None of the values below was calculated or measured; each is a machine-learned estimate of what the named method would yield. Some random noise has been added.

For reference, the estimated HSE06 neutral complex binding energy for monolayer MoTe2 with the Te monovacancy sitting right next to Cr on the Te sublattice is 0.4 eV.
Estimated binding energy for In occupying one Cu site and a single Y atom replacing Cu in adjacent positions in the Cu2O (Pn-3m) lattice (remark: all defects neutral) (estimated HSE06): 0.74 eV.
The value we adopt for the estimated HSE06 binding energy (separated minus paired, all defects neutral) of the O vacancy and a vacancy left by a missing Be atom in adjacent positions in the wurtzite BeO lattice is 6.8 eV.
In the case of a single Br atom replacing O adjacent to one Mn atom in place of a host Sr atom in tetragonal SrTiO3 (remark: all defects neutral), the defect-defect binding energy from estimated HSE06 is 2.1 eV.
Applied to interstitial H and the Fe interstitial side by side in quartz-type GeO2 (remark: all defects neutral), estimated HSE06 gives the defect-pair binding energy as 0.89 eV.
